# Approximate values from a learned model for real and hypothetical materials (not first-principles results)

- SiGe with an a-Zr0.9Ti0.1O2 overlayer: ML-r2SCAN with hybrid band edges (remark: a learned potential made the glass; this method failed a lab check) electron barrier 1.31 eV
- GaN with an a-Al0.5Nd0.5O1.09N0.27 overlayer: ML-r2SCAN with hybrid band edges (remark: a learned potential made the glass; this method failed a lab check; 4f levels left out) electron barrier 1.54 eV
- GaN with an a-Si0.7Ba0.3O1.03N0.44 overlayer: ML-r2SCAN with hybrid band edges (remark: a learned potential made the glass; this method failed a lab check) electron barrier 2.42 eV
- Si with an a-Zr0.7P0.3O1.31N0.56 overlayer: ML-r2SCAN with hybrid band edges (remark: a learned potential made the glass; this method failed a lab check) electron barrier 1.09 eV